- Co3Fe5 in Cmmm, no. 65, (0 1 0) surface: ML-RPBE RPBE adsorption energy of O -0.64 eV
- CaF2(110) (Fm-3m)/Ge(100) (Fd-3m) heterojunction: ML-r2SCAN+rVV10 with HSE06 band edges valence-band edge of CaF2 above that of Ge -6.03 eV
- bilayer Ag2BrF(H2O): ML-r2SCAN+rVV10 (remark: this method failed a lab check) W_sep 0.571 J/m2
- P4/mmm NbIr(100) on P42/mnm MoO2(101): ML-r2SCAN+rVV10 (remark: this method failed a lab check) ideal work of separation 3.91 J/m2
- SrMg2Bi2 in P-3m1, B on Sr's site: ML-DD-RSH-CAM (remark: further charges may be stable) (0/−) defect level above the top of the valence band 0.60 eV
- Ni4Y3Ca3 in Amm2, no. 38: ML-r2SCAN meta-GGA plasma frequency 2.28 eV
- CdBaGeTe4 in Ama2, no. 40, (1 1 0) surface: ML-r2SCAN meta-GGA surface energy 0.27 J/m2
- Pm-3m PrCd(111) on P21/c Ca3WO6(10-1): ML-r2SCAN+rVV10 with HSE06 band edges (remark: this method failed a lab check; 4f levels left out) φBn 0.32 eV